| Formula | Symmetry | System | Method | E_vac − E_F [eV] |
|---|---|---|---|---|
| (111)-oriented AgGa₉Mg₂ surface | P4/mmm, #123 | - | ML-r²SCAN | 4.05 |
| (110)-oriented GaTe₄Y₅ surface | I4/m, #87 | - | ML-r2SCAN+rVV10 | 2.96 |
| (110)-oriented Ag₁₂CrW₃ surface | Pnma, #62 | - | ML-r²SCAN | 4.32 |
| (001)-oriented NbPd₇ surface | I4/mmm, #139 | - | ML-r²SCAN | 4.73 |
| (101)-oriented CuIn₂Lu₅NiPb₃ surface | P4/mmm, #123 | - | ML-r²SCAN | 3.75 |
| (111)-oriented Rh₂Sr₁₃ surface | P1̄, #2 | - | ML-r²SCAN | 2.51 |
| (101̄0)-oriented Ba₃MgSe₃Te₂ surface | P6̄2m, #189 | - | ML-r2SCAN+rVV10 | 3.76 |
| (201)-oriented In₂OTa₂ surface | C2/m, #12 | - | ML-r2SCAN+rVV10 | 4.18 |
| (001)-oriented Al₁₆Cu₄Ir₄SnSr₇ surface | Amm2, #38 | - | ML-r²SCAN | 2.62 |
| (013)-oriented ErMnPt surface | Imma, #74 | - | ML-r²SCAN | 3.61 |
| Ti9GaAl2 | P4/mmm | (110) surface | ML-r²SCAN | 3.75 |
| BaMgIn3 | I4mm | (100) surface | ML-r²SCAN | 3.53 |